Ga₀.₆₂₅Al₀.₃₇₅Sb/In₀.₃₇₅Al₀.₆₂₅As₀.₃₇₅Sb₀.₆₂₅ heterostructure, strained to InP (001) / ML-HSE06 with spin–orbit coupling (remark: this method failed a lab check) / Ec(In₀.₃₇₅Al₀.₆₂₅As₀.₃₇₅Sb₀.₆₂₅) - Ec(Al₀.₃₇₅Ga₀.₆₂₅Sb): -0.02 eV
amorphous Zr66Al18Ta16 oxide / ML-r2SCAN with HSE06's shift (remark: a learned potential made the glass; this method failed a lab check) / estimated Tauc optical gap: 5.00 eV